Estimates, from a fitted model

Columns: ML-estimated enthalpy of formation ΔH_f [eV/at.]; ML-estimated coefficient of thermal expansion [10⁻⁶/K]; ML-estimated hardness H [GPa]
Y3HgI9Cl = -1.50, 25.5, 0.97
InSiTe2 = -0.24, 16.5, 1.38
Li16.27Se0.15Si4 = -0.27, 28.2, 2.52
Mn0.07Mg0.93TiO3 (manganese magnesium titanium oxide) = -3.24, 8.9, 8.0
RbAsF4 = -2.50, 39.7, 0.77
Zn0.3Mn2.7N1.95 (zinc manganese nitride) = -0.47, 11.3, 9.6
Li0.9Na0.1C6 (lithium sodium carbide) = -0.02, 10.7, 13.7
P63/mcm Gd5In3 = -0.55, 14.2, 2.03
SmInI3Br3 = -1.32, 25.7, 0.82
GaF4 = -2.45, 17.8, 3.26
strontium hexafluorozirconate (Cmme, #67) = -4.13, 14.9, 2.93
FeSBr = -0.63, 20.6, 2.05
BaCaNb2O7 (barium calcium niobium oxide) = -3.18, 10.9, 6.5
Ge3S = -0.19, 13.0, 2.39
Cs2LiLuCl6 = -2.49, 35.3, 0.89
NiCu4Ag intermetallic = 0.01, 15.5, 3.37
F7LuPb = -2.98, 17.1, 2.51
Ni0.9603Co0.0097Te2 (nickel cobalt telluride) = -0.22, 14.3, 1.97
SrSe3 (strontium selenide) = -1.15, 17.2, 1.82
Na5BiO4 = -1.50, 23.6, 2.28
beryllium phosphide = -0.49, 8.6, 9.0
NaPO2 = -2.23, 24.9, 2.73
In4As (indium arsenide) = -0.07, 17.1, 1.23
P4/mmm Ni2Fe = -0.08, 12.0, 1.50
CsSrGaSi5 (cesium strontium gallium silicide) = -0.26, 14.2, 4.73
aluminum(I) iodide = -0.49, 26.0, 0.94
ZnH8Cl2O4 = -1.13, 25.2, 0.78
TaAs3 = -0.42, 8.3, 6.5
CaBi intermetallic (Fm-3m, #225) = -0.89, 19.5, 1.18
LaGaWO6 = -2.73, 6.7, 7.1
MgZn2I6 (magnesium zinc iodide) = -0.90, 23.3, 0.75
YLu2Sb2P = -1.33, 10.6, 4.47